Estimates for ideal, clean interfaces

- bismuth oxytelluride (112)/sodium lutetium sulfide (0001): ML-estimated r2SCAN+rVV10 interfacial work of separation 0.8 J/m²